Within ML-r²SCAN+rVV10, the palladium tin selenide PdSnSe4 in R-3m, no. 166 is found to have an E_coh of 3.5 eV atom⁻¹.
the europium iridium oxide Eu2Ir2O5 in P21/c, no. 14 was studied in ML-DFT (r2SCAN), where its FM stabilisation energy against the most favourable competing order equals 0 meV per magnetic atom.